Values estimated by a neural network for possibly hypothetical materials:

ML-r²SCAN run on monoclinic Ag₂Ga₈Bi [C2/m, #12] finished: Fermi-surface rms average of vF = 8.3 ×10⁵ m/s
ML-r²SCAN run on tetragonal CoAu₂Zn₅ [I4/mmm, #139] finished: Fermi-surface rms average of vF = 8.2 ×10⁵ m/s
ML-r²SCAN run on NdCrZn [P42/mmc] finished: Fermi-surface rms average of vF = 3.06 ×10⁵ m/s
ML-r²SCAN run on monoclinic UCr₅P₃ [P2₁/m, #11] finished: Fermi-surface rms average of vF = 1.43 ×10⁵ m/s
ML-r²SCAN run on tetragonal La₂MnPt₄Al₃ [P4̄m2, #115] finished: Fermi-surface rms average of vF = 3.10 ×10⁵ m/s
ML-r²SCAN run on Sr3Si2Au4Ga2 [P-3m1] finished: Fermi-surface rms average of vF = 6.22 ×10⁵ m/s
ML-r²SCAN run on Mg2Sc5Al2Ni7 [Cmmm] finished: Fermi-surface rms average of vF = 3.94 ×10⁵ m/s
ML-r²SCAN run on orthorhombic BaIn₂SnBi₂ [Pmc2₁, #26] finished: Fermi-surface rms average of vF = 5.28 ×10⁵ m/s